Surrogate-model predictions

With estimated r²SCAN+rVV10, we obtain for a BiI3(0001)/Cu2CdSiS4(010) stack a W_sep of 0.24 J m-2.

With estimated r²SCAN+rVV10, we obtain for F-43m CdS(110) on Cmcm Sr3Sn2O7(100) a W_sep of 0.61 J m-2.

Calculations on a Ca3AsN(100)/cubic PbTiO3(110) stack with estimated r²SCAN+rVV10 yield a W_sep of 1.42 J m-2.

Calculations on NiAl(110) on Mg-ended KMgF3(001) (cubic perovskite structure) with estimated r²SCAN+rVV10 (remark: this method failed a lab check: a work of adhesion's change between two substrates) yield a W_sep of 0.6 J m-2.

Calculations on a Ti4O5(100)/ThOSe(001) stack with estimated r²SCAN+rVV10 (remark: this method failed a lab check: work of separation) yield a W_sep of 1.11 J m-2.

Calculations on a BaZrN2(001)/MgO(100) stack with estimated r²SCAN+rVV10 yield a W_sep of 0.69 J m-2.

Calculations on a LiPd(10-11)/Ca2Ge(001) stack with estimated r²SCAN+rVV10 (remark: this method failed a lab check: work of separation) yield a W_sep of 1.55 J m-2.

Calculations on Cr(110) on top of MgTiO3(10−14) (ilmenite type) with estimated r²SCAN+rVV10 (remark: this method failed a lab check: a work of adhesion's change between two substrates) yield a W_sep of 1.84 J m-2.

With estimated r²SCAN+rVV10, we obtain for a PdTe(10-11)/Sr3SiO(100) stack (remark: this method failed a lab check: work of separation) a W_sep of 1.52 J m-2.

Calculations on I4/mmm Pr2O2Te(103) on R-3m RbTbS2(10-14) with estimated r²SCAN+rVV10 yield a W_sep of 1.05 J m-2.

With estimated r²SCAN+rVV10, we obtain for a Sc3InN(110)/AgInSe2(101) stack (remark: this method failed a lab check: work of separation) a W_sep of 2.21 J m-2.

Calculations on a LaCu2(0001)/In(101) stack with estimated r²SCAN+rVV10 yield a W_sep of 2 J m-2.

Calculations on a CoSi(110)/Rb2Te(110) stack with estimated r²SCAN+rVV10 (remark: this method failed a lab check: work of separation) yield a W_sep of 0.72 J m-2.

Calculations on a Ru(10-11)/YAg(100) stack with estimated r²SCAN+rVV10 yield a W_sep of 4.01 J m-2.

With estimated r²SCAN+rVV10, we obtain for a NiAs(10-11)/FeP2(101) stack (remark: this method failed a lab check: work of separation) a W_sep of 2.57 J m-2.

Calculations on a NbAs(101)/Ir(110) stack with estimated r²SCAN+rVV10 yield a W_sep of 4.27 J m-2.